Estimates from a network trained on simulations (not calculations).

Calculations on HoN3 (Pmc2_1) with ML-DFT (r2SCAN) yield a bulk modulus of 122 GPa.